formula; space group; case; functional; defect formation energy E_form of a closely spaced antisite pair [eV]
ZrCa2O; Cmmm; Ca and Zr on each other's sites, charge: 0; ML-r2SCAN; 1.13
In2Cr3O12; P213; In and Cr on each other's sites, charge: 0; ML-r2SCAN; 3.94
TaMo2B2; P4/mbm; Mo and Ta on each other's sites, charge: 0; ML-r2SCAN; -0.05
NiMoO3; R3c; Mo and Ni on each other's sites, charge: 0; ML-r²SCAN+U; 1.40
lutetium bismuth oxide (LuBiO4); P2/c, No. 13; one bismuth and one lutetium atom with their lattice sites swapped, charge: 0; ML-r2SCAN; 1.35
CrSi2N4; P63/mmc, No. 194; one chromium and one silicon atom with their lattice sites swapped, charge: 0; ML-r2SCAN; 2.07
ordered Sc0.125Ga0.875N; Cm, No. 8; one gallium and one scandium atom with their lattice sites swapped, charge: 0; ML-r2SCAN; -0.50
Zr2GeSi; Amm2; Ge and Si on each other's sites, charge: 0; ML-r2SCAN; 0.05
CaRuAu2; Pnma; Au and Ru on each other's sites, charge: 0; ML-r2SCAN; 0.39
C14H11Cl3N4O2; P-1, No. 2; one chlorine and one nitrogen atom with their lattice sites swapped, charge: 0; ML-r2SCAN; 2.33
Nb8Mn; C2/m; Mn and Nb on each other's sites, charge: 0; ML-r2SCAN; -0.11
indium vanadium oxide (InV3O9); P-6c2, No. 188; one vanadium and one indium atom with their lattice sites swapped, charge: 0; ML-r2SCAN; 2.35
Gd-Ir compound GdIr2; P422, No. 89; one gadolinium and one iridium atom with their lattice sites swapped, charge: 0; ML-r2SCAN; 4.10
Sc-Mg-Bi compound Sc3MgBi5; P3m1, No. 156; one bismuth and one magnesium atom with their lattice sites swapped, charge: 0; ML-r²SCAN+rVV10; 1.29
hafnium germanide (HfGe); Pnma, No. 62; one germanium and one hafnium atom with their lattice sites swapped, charge: 0; ML-r2SCAN; 4.94
Au7In3Al14La42Sr2; Pm, No. 6; one gold and one aluminum atom with their lattice sites swapped, charge: 0; ML-r2SCAN; -0.13
Zr-Zn compound ZrZn3; I4/mmm, No. 139; one zinc and one zirconium atom with their lattice sites swapped, charge: 0; ML-r2SCAN; 1.61
Sb2S3; C2/m, No. 12; one antimony and one sulfur atom with their lattice sites swapped, charge: 0; ML-r²SCAN+rVV10; 2.16
titanium gallium silicide (Ti5GaSi2); I4/mcm, No. 140; one gallium and one silicon atom with their lattice sites swapped, charge: 0; ML-r2SCAN; 0.33
Zr-Pd-Ga compound ZrPdGa5; P4/mmm, No. 123; one gallium and one zirconium atom with their lattice sites swapped, charge: 0; ML-r2SCAN; 1.51
Zn2Si; Pnma; Zn and Si on each other's sites, charge: 0; ML-r2SCAN; 0.30
BaMgRhSr3; Pmma; Sr and Mg on each other's sites, charge: 0; ML-r2SCAN; 0.77
strontium gallium telluride (Sr2Ga2Te5); Cc, No. 9; one strontium and one gallium atom with their lattice sites swapped, charge: 0; ML-r²SCAN+rVV10; 2.16
Ca-Zn-Co compound Ca3ZnCo12; Pmc21, No. 26; one cobalt and one zinc atom with their lattice sites swapped, charge: 0; ML-r2SCAN; -0.09
Ti-Al-Mo compound Ti5Al2Mo3; R-3m, No. 166; one aluminum and one titanium atom with their lattice sites swapped, charge: 0; ML-r2SCAN; 0.30
Mo2AlC; P63/mmc; Al and Mo on each other's sites, charge: 0; ML-r2SCAN; 1.72
Hf4HN3; P2/c, No. 13; one hydrogen and one nitrogen atom with their lattice sites swapped, charge: 0; ML-r2SCAN; 0.46
Ba5InSbIr; P3, No. 143; one iridium and one indium atom with their lattice sites swapped, charge: 0; ML-r²SCAN+rVV10; 1.21
ordered AlSb0.75As0.25; P-43m, No. 215; one arsenic and one antimony atom with their lattice sites swapped, charge: 0; ML-r²SCAN+rVV10; -0.15
Hf3Zr6O; Cmc21; Hf and Zr on each other's sites, charge: 0; ML-r2SCAN; 0.18
aluminum telluride (Al2Te5); I4/m, No. 87; one aluminum and one tellurium atom with their lattice sites swapped, charge: 0; ML-r²SCAN+rVV10; 3.13
Sr-Ca-Sn compound SrCaSn; Pnma, No. 62; one calcium and one strontium atom with their lattice sites swapped, charge: 0; ML-r2SCAN; 0.36